formula	symmetry	system	functional	remark	result
Zn₂GaAs₃	Cc	-	ML-HSE	-	estimated band gap 0.93 eV
LaGeAs	P6₃/mmc	-	ML-r2SCAN+rVV10	-	αV/3 at room temperature 12.9 ppm/K
rhombohedral NaLuS₂(0001) on cubic GaAs(111)B, fit 3	-	-	ML-r2SCAN+rVV10	this method failed a lab check	separation work 0.81 J/m^2
Mn₂Ni₇Sn₃ (001) surface	Cm	-	ML-r²SCAN	-	work function 4.53 eV
melt-quenched amorphous Ge₃₉Te₄₂Se₁₉	-	-	ML-r2SCAN with HSE06's shift	a learned potential made the glass; this method failed a lab check	estimated optical gap E_opt from Tauc extrapolation 0.59 eV
TaB₂–ZnO(000-1) interface	-	-	ML-r²SCAN	-	interfacial energy σ -1.10 J/m^2
P63/mmc MoS2(0001) on Pnnm FeSe2(010)	-	-	ML-r2SCAN+rVV10	this method failed a lab check	separation work 0.30 J/m^2
interface of GaSb₀.₈₇₅As₀.₁₂₅ with Cd₀.₇₅Hg₀.₂₅Se, coherently strained to (001)-oriented AlAs₀.₈₁₂₅Sb₀.₁₈₇₅	-	-	ML-HSE06+SOC	this method failed a lab check	conduction band offset of Hg₀.₂₅Cd₀.₇₅Se with respect to GaAs₀.₁₂₅Sb₀.₈₇₅ -1.05 eV
Y₃Au₂–ZnO(10-10) interface	-	-	ML-r2SCAN with HSE06 band edges	this method failed a lab check	n-type Schottky barrier -0.25 eV
Sc₂InGa₃Rh₆	P-3m1	-	ML-r²SCAN	-	plasma frequency 3.27 eV
Nb(110) on a Si₂N₂O(110) substrate	-	-	ML-r2SCAN+rVV10 with HSE06 band edges	-	n-type Schottky barrier 3.62 eV
Sr2Ni3Ga9	Cmcm	-	ML-r²SCAN	-	plasma frequency 3.27 eV
AgMnO(AsO₄)	P-1	at T = 300 K	ML-r2SCAN+U	-	kL (no isotope scattering) 4.2 W m⁻¹ K⁻¹
cubic SiGe(110) on trigonal Si₃N₄(10-10)	-	-	ML-r2SCAN+rVV10	this method failed a lab check	separation work 2.47 J/m^2
BaSr2Al5	P42/mmc	-	ML-r²SCAN	-	resistivity ρ at 300 K 64 μΩ-cm
Rb₂LaSbSe₄ (001) surface	C2	-	ML-r2SCAN+rVV10	-	γ_surf 0.34 J/m^2
Cr₃Te₁₈As₄P₂	P2₁/c	-	ML-r2SCAN+rVV10	-	average electron effective mass 0.93 m_e
Rh₂PdSn	I4/mmm	-	ML-HSE	-	estimated band gap 0.00 eV
interface of Ba₀.₅Pb₀.₅Zr₀.₅Sn₀.₅O₃ with LaLuO₃, coherently strained to (001)-oriented LaScO₃	-	-	an ML model of a dielectric-dependent hybrid+SOC	this method failed a lab check	valence band offset of Ba₀.₅Pb₀.₅Zr₀.₅Sn₀.₅O₃ with respect to LaLuO₃ -0.32 eV
single-layer WS₂ supported on Tl(0001)	-	-	ML-r2SCAN+rVV10 with HSE06 band edges	this method failed a lab check	n-type Schottky barrier 0.28 eV
HfZn	Cmcm	-	ML-r²SCAN	-	plasma frequency 4.58 eV
Li₂LaScS₄ (310) surface	Cm	-	ML-r2SCAN+D4	-	ionisation energy 5.52 eV
Bi₅Ti₂O₁₂	C2/m	-	ML-HSE	-	estimated band gap 0.08 eV
α-W(110) deposited on cubic K₂SnCl₆(100)	-	-	ML-r2SCAN+rVV10 with HSE06 band edges	this method failed a lab check	n-type Schottky barrier 0.51 eV